compound & method & remark & work of separation W$_{sep}$ [J m-2] \\
\hline
bilayer Bi2Te2S & ML-r2SCAN+rVV10 & this method failed a lab check & 0.289 \\
double-layer ZrTe & ML-r2SCAN+rVV10 & this method failed a lab check & 0.493 \\
Mg$_3$Si$_2$Se$_5$(SeH)$_4$ homobilayer (parent space group 185) & ML-r2SCAN+rVV10 & this method failed a lab check & 0.231 \\
double-layer V$_2$SiSe$_4$ & ML-r2SCAN+rVV10 & this method failed a lab check & 0.308 \\
bilayer V3S4 & ML-r2SCAN+rVV10 & this method failed a lab check & 0.365 \\
double-layer MgTl$_2$Se$_4$ & ML-r2SCAN+rVV10 & this method failed a lab check & 0.275 \\
double-layer TaCoSe$_3$ & ML-r2SCAN+rVV10 & this method failed a lab check & 0.323 \\
double-layer VRuSe$_4$ & ML-r2SCAN+rVV10 & this method failed a lab check & 0.376 \\